Ca4Al2Si2O11 (space group C2), Ho on Al's site; ML-HSE06 (remark: further charges may be stable; 4f levels left out); transition level above valence band (+1/0) 0.8 eV
Y in Ta at 600 K; ML-r2SCAN; free energy of segregation to grain boundaries -1.0 eV
BaLaInSi3 (space group Fmmm), neutral indium vacancy, under indium-rich conditions; ML-r2SCAN; formation energy 0.7 eV
Ru7(PO4)6 (space group P-1), (010) surface, from the bulk band edges; ML-HSE06; ionization energy 6.4 eV
AlAs0.3125Sb0.6875/Al0.6875Ga0.3125Sb on InP(001); ML-HSE06+SOC (remark: this method failed a lab check); electron barrier from the first layer into the second 0.0 eV
La3Mn4O12(NbO3) (space group P312); ML-r²SCAN+U+rVV10; shear modulus 64 GPa
Li6Fe5CoAs6 (space group C222), (001) surface; ML-r2SCAN; work function 2.9 eV
bismuth oxyiodide (BiOI) (space group Pnma); ML-HSE06; estimated band gap 2.6 eV
Pb(100)/ZrNCl monolayer contact; ML-r²SCAN+rVV10 with HSE06 band edges (remark: this method failed a lab check); electron barrier 0.2 eV
Pbcn Mo2C(101) on P-3m1 Sm2O2Se(01-11); ML-r²SCAN+rVV10 with HSE06 band edges (remark: this method failed a lab check; 4f levels left out); electron barrier 1.0 eV
VAu2HfO4 (space group P2/m), 300 K; ML-r²SCAN+U; isotopically pure lattice thermal conductivity 11 W/(m K)
TiNiAu (space group Cmcm), (101) surface; ML-r2SCAN; work function 4.4 eV
Ag–Si–Te glass (9 at.% Ag, 38 at.% Si and 53 at.% Te); ML-r²SCAN+rVV10 (remark: a learned potential made the glass); density 4.8 g/cm³
In0.5Ga0.5As/InAs0.0625P0.9375 on Si0.75Ge0.25(001); ML-HSE06+SOC (remark: this method failed a lab check); electron barrier from the first layer into the second 0.1 eV
ZnTiAs2O6 (space group Pm); ML-r2SCAN (remark: without LO-TO splitting); highest zone-center phonon 854 cm⁻¹
DyMg3B2 (space group P6/mmm), (0001) surface; ML-r2SCAN; surface energy 0.9 J/m²